# Machine-learning estimates

Calculations on the (101) surface plane of Na₂₂Ge₄S₉ (P1) (from the bulk band edges) with ML-DFT-HSE06 yield an IP of 2.99 eV. Calculations on the (010) surface plane of Cs₆Mg₆P₁₄Pb₃ (Pbam) with ML-DFT-r2SCAN yield a specific surface energy of 0.31 J m⁻². Calculations on MgTaH₅ (Pnnm) with ML-DFT-HSE06 yield an estimated band gap of 0.32 eV. With ML-DFT-PBEsol, we obtain for Sr₃RuO₆ (P2₁/c) a shear elastic modulus of 41.5 GPa.